The following values are all machine-learning estimates of the named functional's results, rather than calculations or measurements. Some random noise has been added.

As for the interface between Ga(010) and WSi-ended W5Si3(110) (W5Si3 structure) containing C impurities at 9.0e14 cm⁻² (remark: not checked against measurements), the relaxed work of adhesion with estimated r2SCAN comes out at 0.9 J/m2.
In the estimated r2SCAN description of an interstitial vanadium atom at the junction of Nb and Si(001) (remark: an idealized interface), the interface segregation energy is about -2.7 eV.
The binding energy (separated minus paired, all defects neutral) for germanium with the Se-on-Ge substitution sitting right next to the Cu-on-Ge substitution, according to estimated HSE06, is 1.8 eV.
Based on estimated r2SCAN, the work of separation for the Ba(110)/β-NaFeO2-type MgSiN2(100) interface with an amount of Cl equivalent to 2.17 ML (remark: not checked against measurements) is estimated at about 0.08 J/m².
Using estimated HSE06, we find that the stepwise interstitial binding energy for the defect in silicon made by adding Ru at an interstitial site to a dopant-vacancy complex of composition B3V (remark: all defects neutral) is 4.0 eV.
Estimated r2SCAN predicts the segregation energy (negative when the best interface site is more stable than a site inside the semiconductor) for the amorphous Ti0.8Zr0.2O2/Ge(001) heterointerface hosting an interstitial Hf atom (remark: an idealized interface; a learned potential made the glass) to be -6.6 eV.
[estimated r2SCAN] The best-site segregation energy for vanadium at an interstitial site at the CoSi2 (fluorite type)/SiGe(110) interface (remark: an idealized interface) is -3.63 eV.
The estimated r2SCAN number for the segregation energy (best interface site versus semiconductor bulk, negative values favour pile-up) of the VSi2/Ge(110) heterointerface hosting Hf at an interstitial site (remark: an idealized interface) is -3.6 eV.
